Estimated by a model fitted to DFT

compound, theory, work of separation per unit area [J m⁻²]
Fd-3m Bi2Ru2O7(111) on Fm-3m Pb(111), estimated r2SCAN+rVV10, 1.32